These calculated values have been blurred a little, so none is exact.

According to approximate r²SCAN (Ansatz, relaxing), the segregation energy normalised per defect for a Σ3(111) grain boundary in W with B in hole 1, in a 3-fold cell equals about -3.04 eV.
Q: What is the approximate r²SCAN (Ansatz, on a learned potential's structure, coarse mesh) segregation energy normalised per defect for a (10-12) grain boundary in Ru with O in hole 1? A: -1.9 eV.
Property: segregation energy normalised per defect; system: the Cu Σ5(310) GB with C inserted into cavity 1; approximate r²SCAN (VASP, on a learned potential's structure, cutoff ev: 450, mesh ang: 64) value: about -0.80 eV.
In this work, the segregation energy normalised per defect for a Σ11(113) grain boundary in Rh with S in hole 1 at the approximate LDA (VASP, on a learned potential's structure, mesh ang: 32) level is -0.2 eV.
With the approximate r²SCAN (Ansatz, on a learned potential's structure, mesh ang: 32) functional, the segregation energy normalised per defect for a Mo Σ3(111) grain boundary with a vacancy at the loose site (2-fold supercell) works out to about -2.19 eV.
For the segregation energy normalised per defect of a Ru (10-12) grain boundary with C at interstitial site 3 and substitutional S at the tight site, approximate r²SCAN yields about -1.15 eV.
[approximate LDA (Quantum ESPRESSO, on a learned potential's structure)] The segregation energy normalised per defect for a Σ11(113) grain boundary in Ir with C in hole 1 is about -0.2 eV.
For reference, the approximate r²SCAN (Ansatz, on a learned potential's structure, grain ang: 16, mesh ang: 48, relaxed ang: 10) segregation energy normalised per defect for the O-doped Mo Σ5(310) GB (tight-site substitution) is -2.19 eV.
Evaluating the segregation energy normalised per defect for a 3-fold supercell of the (10-11) ruthenium grain boundary with oxygen occupying interstice 1 with approximate r²SCAN gives about -0.5 eV.
This section concerns a Σ13(510) grain boundary in Rh with B in hole 3 and B for its tight atom, whose segregation energy normalised per defect in approximate r²SCAN is -0.94 eV.
Modelling the H-doped Rh Σ11(113) GB (interstitial site 1) with approximate r²SCAN (VASP, on a learned potential's structure, grain ang: 15, mesh ang: 45, relaxed ang: 9), one finds that the segregation energy normalised per defect is about -0.2 eV.
The predicted segregation energy normalised per defect for a Σ3 twist (110) grain boundary in Mo with O in hole 1, using approximate r²SCAN (Ansatz, on a learned potential's structure, mesh ang: 32), is about -0.9 eV.
